Machine-learning estimates, not calculations

- tetragonal CoPt(001)/cubic LaAlO₃(110) interface: ML-r²SCAN+rVV10 (remark: this method failed a lab check: work of separation) work of separation per unit area 1.74 J m-2
- tetragonal BaNb₄O₆(001)/B1 CdO(100) interface: ML-r²SCAN+rVV10 (remark: this method failed a lab check: work of separation) work of separation per unit area 1.54 J m-2
- cubic V₃Sb(110)/orthorhombic Al₂TiO₅(010) interface: ML-r²SCAN+rVV10 (remark: this method failed a lab check: work of separation) work of separation per unit area 2.24 J m-2
- hexagonal Zr₅Si₃(101̄0)/tetragonal MoO₂(100) interface: ML-r²SCAN+rVV10 work of separation per unit area 3.04 J m-2
- hexagonal Hf(0001)/cubic CdS(111)A interface: ML-r²SCAN+rVV10 (remark: this method failed a lab check: work of separation) work of separation per unit area 2.86 J m-2
- face-centered cubic Rh(111)/cubic ScAl₃(110) interface: ML-r²SCAN+rVV10 work of separation per unit area 4.3 J m-2
- MgCu2-type ZrW₂(111)/hexagonal TaSi₂(0001) interface: ML-r²SCAN+rVV10 work of separation per unit area 5.39 J m-2
- R-3c LaCuO3(11-20) on Fm-3m NiSi2(110): ML-r²SCAN+rVV10 work of separation per unit area 3.47 J m-2
- hexagonal GaN(0001)A/antifluorite Be₂C(111) interface: ML-r²SCAN+rVV10 work of separation per unit area 2.88 J m-2
- orthorhombic Ba₂ZnAs₂(010)/antifluorite Na₂O(111) interface: ML-r²SCAN+rVV10 work of separation per unit area 0.45 J m-2
- Pm-3m LaMg(111) on P-6m2 MoP(0001): ML-r²SCAN+rVV10 work of separation per unit area 3.18 J m-2
- P6/mmm YCo5(0001) on P63/mmc V2GaC(0001): ML-r²SCAN+rVV10 work of separation per unit area 5.26 J m-2